These calculated values have been blurred a little, so none is exact.

Result for the crystalline Zr3TiC4–a-Al2O3 interface, with 7 interfacial O atoms per nm² (remark: a learned potential made the glass), approximate r2SCAN level, ideal work of separation with unrelaxed surfaces: 1.56 J m⁻².
The approximate r²SCAN+rVV10 data give the work of separation without relaxation for the Td-MoTe2–1L MoS2 interface as 0.2 J m⁻².
Density functional theory with approximate r2SCAN puts the ideal work of separation with unrelaxed surfaces for the SbW–a-HfO2 interface (remark: a learned potential made the glass) at 0.21 J m⁻².
According to approximate r2SCAN, the ideal work of separation with unrelaxed surfaces for the crystalline MoTaC2–a-HfO2 interface, with 7 interfacial O atoms per nm² (remark: a learned potential made the glass) equals about 2.5 J m⁻².
In the case of the Pt3Ir–a-SiO2 interface (remark: a learned potential made the glass), the ideal work of separation with unrelaxed surfaces from approximate r2SCAN is about 0.4 J m⁻².
The entry for monolayer MoTe2 on Bi(01-12) records the approximate r²SCAN+rVV10 work of separation without relaxation as about 0.7 J m⁻².
For the W(100)–1L antimonene interface (remark: the sheet didn't stay whole), the approximate r²SCAN+rVV10 work of separation without relaxation is 4.62 J m⁻².
